Compound; Theory; Remark; Unrelaxed work of adhesion [J/m^2]
crystalline Mg₃Au gate electrode on HfO₂, interfacial oxygen 2 nm⁻²; ML-r²SCAN; a learned potential made the glass; 2.96